Estimates for ideal, clean interfaces

Task: estimate the surrogate r²SCAN+rVV10 result for Ibam Ba₂ZnSb₂(110)/P4₂/mnm GeO₂(110).
Answer: work of separation 1 J/m²

Q: What does surrogate r²SCAN+rVV10 give for P-3m1 Ta₂C(10-10)/I4₁md NbP(001)?
A: The work of separation is 5.2 J/m².

Q: What does surrogate r²SCAN+rVV10 give for Fm-3m Pt(110)/Pm-3m Ca₃PN(110) (remark: this method failed a lab check: work of separation)?
A: The work of separation is 3.1 J/m².

Q: What does surrogate r²SCAN+rVV10 give for Pm-3m TbMg(110)/P-6m2 NbN(10-10)?
A: The work of separation is 2.9 J/m².

Q: What does surrogate r²SCAN+rVV10 give for I4/mcm W2B(001) on F-43m ZnS(110) (remark: this method failed a lab check: work of separation)?
A: The work of separation is 2.5 J/m².

Q: What does surrogate r²SCAN+rVV10 give for Ce(111) on CaO(001) (rock salt structure) (remark: this method failed a lab check: a work of adhesion's change between two substrates)?
A: The work of separation is 1 J/m².

Task: estimate the surrogate r²SCAN+rVV10 result for P-6m2 WN(10-10)/R-3m TlBiTe₂(10-14) (remark: this method failed a lab check: work of separation).
Answer: work of separation 0.6 J/m²

Task: estimate the surrogate r²SCAN+rVV10 result for P-3m1 Sb2Te(0001) on I41/amd Sn(110).
Answer: work of separation 0.5 J/m²